Within ML-r²SCAN, Zn3Al14O24 (Cm) is found to have a rigidity modulus of 107 GPa.
Within ML-RPBE, the (20-1) surface of Ti2W2Si3 (C2/m) is found to have a C adsorption energy (RPBE) of 1.48 eV.
Within ML-r²SCAN, MgZr2InNi11Pd8 (R3m) is found to have a formation energy per atom of -0.28 eV atom⁻¹.
Within ML-r²SCAN, NiGe2P3 (Imm2) is found to have a formation energy per atom of -0.16 eV atom⁻¹.
Within an ML model of a dielectric-dependent hybrid + spin-orbit coupling, AgNbO3/Ba0.5Pb0.5HfO3 on KSbO3(001) (remark: this method failed a lab check) is found to have a conduction band step from AgNbO3 to Ba0.5Pb0.5HfO3 of 1.38 eV.
Within ML-r2SCAN, quasi-harmonic to first order, Sr3SiO5 (R3m) is found to have a direction-averaged linear expansion coefficient α_L(300 K) computed with the r2SCAN functional of 9.7 ppm/°C.
Within ML-r2SCAN+rVV10 with HSE06 band edges, a bcc Cr(110) contact on Al2S3(110) (Ia-3) (remark: this method failed a lab check) is found to have an electron Schottky barrier of 0.43 eV.
Within ML-G0W0 with spin-orbit coupling, MgAl2Se4 (R-3m) is found to have an estimated band gap of 2.65 eV.